Estimated by a model fitted to DFT

When the cubic Ba3SnO(110)/MgCu2-type NdPt2(110) interface is calculated with ML-predicted r2SCAN+rVV10, the ideal work of separation is 1.78 J/m2.
We ran ML-predicted r2SCAN+rVV10 on Sc(0001)/B-terminated ScB2(11−21) (remark: this method has passed no lab check, and failed one on pairs that react) and found that its ideal work of separation is 4.67 J/m2.
When RuAl(110) on Mo2N(001) (anti-anatase structure) is calculated with ML-predicted r2SCAN+rVV10 (remark: this method has passed no lab check, and failed one on pairs that react), the ideal work of separation is 3.77 J/m2.
When the rhombohedral RbLuSe2(10-14)/trigonal MgBr2(0001) interface is calculated with ML-predicted r2SCAN+rVV10, the ideal work of separation is 0.21 J/m2.
We ran ML-predicted r2SCAN+rVV10 on the A15 Nb3Te(111)/CsCl-type HoRh(111) interface and found that its ideal work of separation is 3.73 J/m2.
We ran ML-predicted r2SCAN+rVV10 on the tetragonal CuAu(110)/M'-type GdTaO4(010) interface (remark: this method failed a lab check: work of separation) and found that its ideal work of separation is 0.82 J/m2.
When Ir(001) on LaInO3(010) (orthorhombic perovskite structure) is calculated with ML-predicted r2SCAN+rVV10 (remark: this method failed a lab check: a work of adhesion's change between two substrates), the ideal work of separation is 2.48 J/m2.
We ran ML-predicted r2SCAN+rVV10 on the hexagonal LiPd(10-11)/face-centered cubic Al(100) interface and found that its ideal work of separation is 2.76 J/m2.
When the monoclinic NbSb2(001)/tetragonal Bi2O2Se(112) interface is calculated with ML-predicted r2SCAN+rVV10 (remark: this method failed a lab check: work of separation), the ideal work of separation is 1.73 J/m2.
We ran ML-predicted r2SCAN+rVV10 on the trigonal MgBe2N2(0001)/orthorhombic BaCO3(100) interface and found that its ideal work of separation is 0.66 J/m2.
When the cubic TaIr3(100)/orthorhombic IrGe(011) interface is calculated with ML-predicted r2SCAN+rVV10, the ideal work of separation is 4.09 J/m2.
When Im-3m Mo(111) on P6/mmm LaGa2(0001) is calculated with ML-predicted r2SCAN+rVV10, the ideal work of separation is 4.21 J/m2.
We ran ML-predicted r2SCAN+rVV10 on Fm-3m NdSb(100) on Im-3m W(100) and found that its ideal work of separation is 3.02 J/m2.
We ran ML-predicted r2SCAN+rVV10 on the face-centered cubic Pt(100)/hexagonal NdGa2(10-11) interface and found that its ideal work of separation is 4.42 J/m2.
We ran ML-predicted r2SCAN+rVV10 on the defect chalcopyrite ZnIn2Te4(001)/cubic PbSe(100) interface and found that its ideal work of separation is 0.64 J/m2.
We ran ML-predicted r2SCAN+rVV10 on the CaFe2O4-type SrY2O4(001)/cubic AlAs(110) interface and found that its ideal work of separation is 1.07 J/m2.
We ran ML-predicted r2SCAN+rVV10 on P63/mmc Be(0001) on I-43d Y2C3(110) and found that its ideal work of separation is 2.37 J/m2.
When Pna21 BeSiN2(100) on Pnma SnSe(100) is calculated with ML-predicted r2SCAN+rVV10, the ideal work of separation is 1.44 J/m2.
When the orthorhombic P(010)/cubic MgAl2O4(110) interface is calculated with ML-predicted r2SCAN+rVV10, the ideal work of separation is 0.38 J/m2.
We ran ML-predicted r2SCAN+rVV10 on the hexagonal Hf(10-11)/hexagonal Sr(0001) interface and found that its ideal work of separation is 1.68 J/m2.
We ran ML-predicted r2SCAN+rVV10 on I4/mmm TaNi2(112) on P-62m TaN(11-20) and found that its ideal work of separation is 3.37 J/m2.
When Fm-3m HfO2(111) on Fm-3m Rb2PbCl6(111) is calculated with ML-predicted r2SCAN+rVV10, the ideal work of separation is 0.37 J/m2.
We ran ML-predicted r2SCAN+rVV10 on the tetragonal Ta5Si3(211)/body-centered cubic Li(110) interface and found that its ideal work of separation is 2.2 J/m2.
When the antifluorite Rh2P(100)/tetragonal WB(112) interface is calculated with ML-predicted r2SCAN+rVV10, the ideal work of separation is 4.85 J/m2.